Surrogate-model predictions

monoclinic HfO2, one Si atom in place of a host Hf atom as a nearest neighbour of the B-on-Hf substitution / estimated HSE06 / binding energy (Fermi level at the conduction band's bottom) -0.05 eV